Surrogate-model predictions

Task: estimate the estimated r2SCAN+rVV10 result for the CoPt(101)/GaAs(111)A interface (remark: this method failed a lab check: work of separation).
Answer: separation work 1.9 J/m2

Q: What does estimated r2SCAN+rVV10 give for the La₂GeI₂(0001)/BaO(100) interface?
A: The separation work is 0.3 J/m2.

Q: What does estimated r2SCAN+rVV10 give for the TeO₂(110)/YI₃(0001) interface?
A: The separation work is 0.2 J/m2.

Task: estimate the estimated r2SCAN+rVV10 result for R-3m SrCN2(01-12) on Cmme Pb2OClF(010).
Answer: separation work 0.4 J/m2